Estimates, from a fitted model

Columns: ML-estimated band gap [eV]; ML-estimated volume per atom V₀ [Å³]; ML-estimated heat of formation [eV/at.]; ML-estimated static dielectric constant; ML-estimated melting point [K]
SbTeCl = 1.37, 30, -0.45, 49.1, 670
CuBrO4 = 2.43, 13.9, -0.18, 7.8, 600
Cs2Al4Se4S3 = 3.67, 29, -1.41, 7.4, 1100
Tm0.7Pr0.3VO4 = 3.46, 13.6, -3.16, 11.6, 1900
V0.68Cd1.32O3 = 3.03, 13.2, -1.90, 11.1, 1400
Na2CuCl4 = 2.39, 23, -1.54, 5.7, 650
CdPrGe2Te6 = 0.74, 31, -0.58, 18.7, 1000
DyScS3 = 2.07, 21, -2.27, 21.0, 1700
CuGa0.8In0.2Se2 = 1.50, 22, -0.56, 10.8, 1300
CoBi2Te4 = 0.07, 30, -0.19, 60, 890
KHg3AsO6 = 2.76, 16.3, -1.09, 10.3, 970
NaLiZnSe2 = 2.66, 21, -1.16, 11.4, 1200
Ge0.95Sn0.05SbInTe4 = 0.52, 31, -0.26, 130, 790
RbSmSiTe4 (#19) = 1.47, 36, -1.00, 11.8, 1100
K0.95Ag0.05I = 5.38, 44, -1.63, 5.2, 860
CoPO0.5S0.5 = 0.57, 12.5, -0.89, 17.6, 1500
Tl2S3 = 1.67, 26, -0.24, 23.8, 660
Al7Ag2P3 = 1.15, 18.1, -0.34, 20.0, 1100
Ba3TbZr3N7 = 1.81, 17.1, -1.58, 49.1, 2200
Nd0.9Tb0.1InO3 = 4.16, 13.7, -2.85, 19.6, 2100
Cd0.9Sr0.1O = 2.65, 13.8, -1.49, 18.9, 1600
NaTi2F7 = 5.14, 12.7, -3.54, 7.1, 1100
Na2CoS2 = 1.86, 20, -1.01, 8.9, 1100
Ge0.63Sn0.37Bi2Se4 = 0.45, 27, -0.35, 156, 900